Approximate values: calculated results with some random noise added.

The approximate r2SCAN data give the E_rel (lowest found at r = 5.13 Å, q = +4, zero at the nearest pair) for the molybdenum–germanium complex (Mo(In)–Ge(In)) in c-In2O3 as 0.69 eV.
The approximate r2SCAN (Ansatz, unrelaxed) result for the segregation energy relative to the bulk of P for Si in plane 5 (site 1, with 4 Si as neighbours) at a contact of amorphous Co0.50Si0.50 on Si, sample 1 is about -0.3 eV.
In approximate r2SCAN, the interfacial segregation energy (Ge bulk reference) associated with substitutional Be on the Ge site at the GaAs/Ge(110) interface (1.46·10¹⁴ at./cm²) is about -0.19 eV.
The predicted highest solute-jump saddle-point energy Esp for vacancy-mediated magnesium diffusion on the yttrium sublattice in rhombohedral YOF (q = -4) (remark: 1 of the search's elastic bands or relaxations gave no result, which could hide a lower path; The guest and the vacancy have formal charges of one sign, so they may repel, and be kept together only by the definition), using approximate r2SCAN, is about 2.26 eV.
Evaluating the impurity segregation energy (interface minus bulk Si0.75Ge0.25) for Si0.75Ge0.25 on (110) Si with As substitution for either Ge or Si at the interface (0.6·10¹⁴ at./cm²) (remark: the alloy is an ordered stand-in) with approximate r2SCAN gives about -0.01 eV.
If approximate HSE06 is used for substitutional C on the As site at the Al0.5Ga0.5As/GaAs(001) interface (1.56·10¹⁴ at./cm²), the resulting impurity segregation energy (interface minus bulk GaAs) is about -0.16 eV.
The table lists the approximate r2SCAN E_bind of the vacancy-impurity complex (attractive if > 0) for Zn migration by the vacancy mechanism in Au (Fm-3m, fcc, on Au's site, paired with a vacancy of Au) as 0.03 eV.
